Surrogate-model predictions

Calculations on P63/mmc Ti2AlC(0001) on P63/mmc Zr3Al3C5(0001) with surrogate r2SCAN+rVV10 yield a work of separation W_sep of 3.45 J/m2.

Calculations on P21/m Pt6Si5(001) on Pbam Y4C5(100) with surrogate r2SCAN+rVV10 yield a work of separation W_sep of 2.67 J/m2.

With surrogate r2SCAN+rVV10, we obtain for cubic YP (100) covered by hexagonal Pt2Si3 (0001) a work of separation W_sep of 1.78 J/m2.

Calculations on cubic Cs2PbCl6 (100) covered by cubic YB12 (100) with surrogate r2SCAN+rVV10 (remark: this method failed a lab check: work of separation) yield a work of separation W_sep of 0.43 J/m2.

Calculations on hexagonal Mg (0001) covered by cubic ScAs (100) with surrogate r2SCAN+rVV10 yield a work of separation W_sep of 1.1 J/m2.

With surrogate r2SCAN+rVV10, we obtain for δ-Ni2Si (101) covered by hexagonal NbN (10-10) a work of separation W_sep of 2.25 J/m2.

With surrogate r2SCAN+rVV10, we obtain for Pa-3 PdSb2(111) on I4/mcm TiSb2(112) a work of separation W_sep of 1.74 J/m2.

Calculations on C15 ScNi2 (111) covered by trigonal ZrTe2 (0001) with surrogate r2SCAN+rVV10 yield a work of separation W_sep of 1.59 J/m2.

Calculations on antifluorite Mg2Si (111) covered by hexagonal YCu5 (0001) with surrogate r2SCAN+rVV10 (remark: this method failed a lab check: work of separation) yield a work of separation W_sep of 1.84 J/m2.

Calculations on TiSi2-type RuAl2 (001) covered by cubic Li2S (110) with surrogate r2SCAN+rVV10 yield a work of separation W_sep of 0.95 J/m2.

With surrogate r2SCAN+rVV10, we obtain for hexagonal C (0001) covered by cubic LuRh2 (100) a work of separation W_sep of 0.89 J/m2.

With surrogate r2SCAN+rVV10, we obtain for Pm-3n V3Si(111) on Fm-3m Ag(111) a work of separation W_sep of 2.52 J/m2.

Calculations on tetragonal Ti3Ge (110) covered by orthorhombic PtGe2 (110) with surrogate r2SCAN+rVV10 yield a work of separation W_sep of 2.61 J/m2.

Calculations on tetragonal Ba4As2O (101) covered by cubic MgAu (100) with surrogate r2SCAN+rVV10 (remark: this method failed a lab check: work of separation) yield a work of separation W_sep of 1.08 J/m2.

With surrogate r2SCAN+rVV10, we obtain for a V (110) coating on Sb2O3 (100) (valentinite structure) (remark: this method failed a lab check: a work of adhesion's change between two substrates) a work of separation W_sep of 1.06 J/m2.

Calculations on rhombohedral Ca2PI (0001) covered by C15 MgCu2 (111) with surrogate r2SCAN+rVV10 (remark: this method failed a lab check: work of separation) yield a work of separation W_sep of 0.39 J/m2.

Calculations on cubic BaSnO3 (110) covered by orthorhombic Cu3Ge (100) with surrogate r2SCAN+rVV10 (remark: this method failed a lab check: work of separation) yield a work of separation W_sep of 1.25 J/m2.

Calculations on R-3m B13C2(01-15) on P4/mmm Ba2Nb5O9(001) with surrogate r2SCAN+rVV10 yield a work of separation W_sep of 2.09 J/m2.